Surrogate-model predictions

monoclinic HfO2, O interstitial beside As substituting for Hf
functional: estimated HSE06
binding energy evaluated at the conduction band's bottom: -0.71 eV